Neural-network predictions for real and hypothetical materials (not calculations)

Calculations on CaPdSb<sub>2</sub> (Cmcm) with ML-r2SCAN meta-GGA yield a ħω_p of 4.29 eV. With ML-r2SCAN meta-GGA, we obtain for Sr<sub>7</sub>Ca<sub>5</sub> (Im-3m) a ħω_p of 2.41 eV. With ML-r2SCAN meta-GGA, we obtain for Sr2Cu6Bi3 (P-62m) a ħω_p of 2.89 eV. Calculations on Sn2Ge (P-62m) with ML-r2SCAN, from the Fermi surface yield an average plasma frequency of 4.45 eV. With ML-r2SCAN+rVV10, we obtain for Y<sub>3</sub>TaSb<sub>4</sub> (I4/m) a ħω_p of 2.70 eV. Calculations on Ba<sub>2</sub>HoMg<sub>4</sub>TcO<sub>2</sub> (P31m) with ML-r2SCAN meta-GGA yield a ħω_p of 2.41 eV. With ML-r2SCAN meta-GGA, we obtain for Sc<sub>2</sub>Ti<sub>3</sub>AlC<sub>2</sub> (Pmmn) a ħω_p of 2.45 eV. Calculations on MgNi<sub>3</sub>B<sub>2</sub> (P6<sub>4</sub>22) with ML-r2SCAN meta-GGA yield a ħω_p of 1.58 eV. Calculations on Ru6AlSb (Amm2) with ML-r2SCAN meta-GGA yield a ħω_p of 3.59 eV. With ML-r2SCAN meta-GGA, we obtain for CaSc<sub>2</sub>PtAu<sub>4</sub> (R-3m) a ħω_p of 4.21 eV. Calculations on GdPtSn (Pnma) with ML-r2SCAN meta-GGA yield a ħω_p of 3.53 eV. With ML-r2SCAN meta-GGA, we obtain for CeCuPb (P6<sub>3</sub>/mmc) a ħω_p of 1.33 eV. Calculations on Ge<sub>5</sub>Te<sub>9</sub>As<sub>4</sub>Ir<sub>6</sub>Pd<sub>2</sub> (Pm) with ML-r2SCAN+rVV10 yield a ħω_p of 1.96 eV. Calculations on Sr8Nb10Al7Ga2Ru12 (Cmmm) with ML-r2SCAN meta-GGA yield a ħω_p of 2.07 eV. Calculations on Ti3Mo2Pt (Cmmm) with ML-r2SCAN meta-GGA yield a ħω_p of 4.63 eV. Calculations on Y<sub>2</sub>Lu<sub>3</sub>Ni<sub>2</sub>Sb (I4/mcm) with ML-r2SCAN meta-GGA yield a ħω_p of 2.27 eV. With ML-r2SCAN meta-GGA, we obtain for Ba6IrAu3 (P21/c) a ħω_p of 1.51 eV. With ML-r2SCAN meta-GGA, we obtain for HfZn<sub>2</sub>Si<sub>3</sub>Ni<sub>11</sub>Bi<sub>3</sub> (Fm-3m) a ħω_p of 3.32 eV. With ML-r2SCAN meta-GGA, we obtain for Mn<sub>3</sub>Se<sub>4</sub> (C2/m) a ħω_p of 2.43 eV. Calculations on Ac<sub>2</sub>Zn<sub>13</sub>In<sub>10</sub>Ag<sub>12</sub> (Pmma) with ML-r2SCAN meta-GGA yield a ħω_p of 4.23 eV. Calculations on In3Ga3PdPt5 (Cc) with ML-r2SCAN meta-GGA yield a ħω_p of 4.49 eV. Calculations on Mg<sub>3</sub>Ni<sub>2</sub>In<sub>3</sub> (P-62m) with ML-r2SCAN meta-GGA yield a ħω_p of 5.65 eV. Calculations on La<sub>4</sub>YCu<sub>7</sub>RuPt<sub>8</sub> (Cmc2<sub>1</sub>) with ML-r2SCAN meta-GGA yield a ħω_p of 2.44 eV. With ML-r2SCAN+rVV10, we obtain for Cs<sub>6</sub>Pu<sub>9</sub>Al<sub>2</sub>Se<sub>22</sub> (P2<sub>1</sub>/m) a ħω_p of 0.27 eV.